Please note that all values here are machine-learned estimates of the indicated method's results, not actual calculations or measurements. Some random noise has been added.

What does ML-predicted r2SCAN+rVV10 give for the relaxed adhesion energy (work per area to split the interface, minimized over which surface keeps the impurity) of rock salt-type NaF(001) covered first with 5.6e14 atoms/cm² of N and then with CuAu(101) (remark: this method failed a lab check: a work of adhesion's change between two substrates)? 0.19 J/m².
Here the pairwise binding energy for the 1NN complex of the Y-on-Ge substitution with Sr occupying one Ge site in Ge (Fd-3m) (remark: all defects neutral) is given by ML-predicted HSE06 as 2.22 eV.
What does ML-predicted HSE06 give for the complex binding energy (sum of the two neutral formation energies minus that of the neutral pair) of one Li atom in an interstitial position adjacent to a vacant Sn site in rutile SnO2? 4.39 eV.
With the ML-predicted r2SCAN functional, the segregation energy (best interface site versus semiconductor bulk, negative values favour pile-up) for N occupying one Si site at the buried interface of Zn-covered Si(001) (remark: an idealized interface) works out to -2.0 eV.
The ML-predicted r2SCAN number for the work of separation of a film of Ag(111) on Ti-ended 211 MAX-type Ti2AlC(0001) with 4.7 atoms/nm² of O at the interface (remark: not checked against measurements) is 1.4 J/m².
For one Hf atom in an interstitial position in the interfacial region of Ta2Si/SiGe(001) (remark: an idealized interface), ML-predicted r2SCAN gives the dopant segregation energy (best interface site relative to the semiconductor interior, negative if the interface is preferred) as about -3.8 eV.
ML-predicted r2SCAN predicts the bulk-to-interface transfer energy (dopant energy at the best interface site minus that in the semiconductor) for an interstitial N atom at the boundary between Si(111) and a film of Rh (remark: an idealized interface) to be -2.0 eV.
At the ML-predicted r2SCAN+rVV10 level, the relaxed interfacial work of separation for the Ir(111)/wurtzite-type ZnO(10-10) junction incorporating Cl at an areal density of 8.0 nm^-2 (remark: this method failed a lab check: a work of adhesion's change between two substrates) is about 0.5 J/m².
For a system consisting of the vacancy-centred Bi2In2V cluster in germanium, the ML-predicted HSE06 total association energy (energy released when the vacancy and all dopants come together, all species neutral) is 5.5 eV.
Property: work of separation after relaxation; system: C-ended tungsten carbide-type WC(0001) coated with Cr(110), with 0.46 ML of N at the boundary (remark: this method has passed no lab check, and failed one on pairs that react); ML-predicted r2SCAN+rVV10 value: 4.51 J/m2.
For reference, the ML-predicted r2SCAN segregation energy (negative when the best interface site is more stable than a site inside the semiconductor) for a single Zr interstitial at the plane of contact between TiNi2Ga (relaxed from COD 1522461) and Si(001) (remark: an idealized interface) is -2.06 eV.
The entry for the C interstitial adjacent to one Cr atom in an interstitial position in Ge (Fd-3m) records the ML-predicted HSE06 pair dissociation energy (energy needed to split the neutral pair into isolated neutral defects) as about 2.35 eV.
The ML-predicted HSE06 binding energy (separated minus paired, all defects neutral) for a defect pair in Cu2O with Pt occupying one Cu site next to a single Sb atom replacing O is 1.6 eV.
